Estimates for ideal, clean interfaces

## Ru(10-11) [P63/mmc] on Lu(10-11) [P63/mmc]
ML-estimated r2SCAN+rVV10 results
work of separation: 4.48 J/m²